Calculated results with some random noise added

Formula & Space group & System & Method & Remark & Result \\
\hline
crystalline InGaZnO4, with Ga and Zn ordered in rows & - & nearest-neighbor pair of substitutional N on the O sublattice and a N_O substitution & approximate HSE06 & N_O–N_O(+4) can rearrange into a lower defect; N_O–N_O(+4) may not be converged; N_O(+4) may not be converged & binding energy for N_O(0) + N_O(+4) → N_O–N_O(+4) 2.95 eV \\
beta-Ga2O3 & C2/m & Ca occupying one Ga site directly beside the H interstitial & approximate HSE06 & - & fixed-charge binding energy (q = 0) 0.9 eV \\